Estimates for ideal, clean interfaces

- Ta2AlC(0001) (P63/mmc)/NbRu(110) (P4/mmm) stack: surrogate r²SCAN+rVV10 ideal work of separation 5.7 J/m²
- Co2Si-structured Ni2Si(100)–RuAl(110) interface: surrogate r²SCAN+rVV10 (remark: this method has passed no lab check, and failed one on pairs that react) ideal work of separation 3.8 J/m²
- Cr5B3(112) (I4/mcm)/Cu2ZnSiS4(010) (Pmn21) stack: surrogate r²SCAN+rVV10 (remark: this method failed a lab check: work of separation) ideal work of separation 2.4 J/m²
- Rh2O3(001) (Pbcn)/RbI(110) (Fm-3m) stack: surrogate r²SCAN+rVV10 ideal work of separation 1 J/m²
- Pm-3n Nb3Te(111) on I41/amd WB(001): surrogate r²SCAN+rVV10 ideal work of separation 3.8 J/m²
- Cr5B3(001) (I4/mcm)/TiSi(110) (Pnma) stack: surrogate r²SCAN+rVV10 ideal work of separation 4.7 J/m²
- HoRh(110) (Pm-3m)/PmPo(100) (Fm-3m) stack: surrogate r²SCAN+rVV10 ideal work of separation 1.8 J/m²
- Pt(100) (Fm-3m)/NdSb(100) (Fm-3m) stack: surrogate r²SCAN+rVV10 ideal work of separation 3.2 J/m²
- TeO3(11-20) (R-3c)/AgAlTe2(110) (I-42d) stack: surrogate r²SCAN+rVV10 ideal work of separation 2.4 J/m²
- P-6m2 LiPd(10-10) on Fm-3m TaN(100): surrogate r²SCAN+rVV10 ideal work of separation 2.2 J/m²
- CrB(111) (Cmcm)/Ir2P(100) (Fm-3m) stack: surrogate r²SCAN+rVV10 ideal work of separation 5.5 J/m²
- Pd(111) (Fm-3m)/Ba4As2O(001) (I4/mmm) stack: surrogate r²SCAN+rVV10 (remark: this method failed a lab check: work of separation) ideal work of separation 1.8 J/m²
- Hf3Ge(100) (P42/n)/ZrTe(10-10) (P-6m2) stack: surrogate r²SCAN+rVV10 ideal work of separation 1.9 J/m²
- SiC(110) (F-43m)/CuAlS2(110) (I-42d) stack: surrogate r²SCAN+rVV10 ideal work of separation 1.7 J/m²
- Nb(110) (Im-3m)/SiGe(110) (F-43m) stack: surrogate r²SCAN+rVV10 (remark: this method failed a lab check: work of separation) ideal work of separation 3.4 J/m²
- Fm-3m Pt(100) on Pm-3m YbHg(100): surrogate r²SCAN+rVV10 ideal work of separation 4.4 J/m²